According to ML-r2SCAN+rVV10, an orthorhombic Sr<sub>3</sub>GeO(010)/cubic InP(110) junction (remark: this method failed a lab check) has an ideal work of separation (W<sub>sep</sub>) of 1.27 J m-2.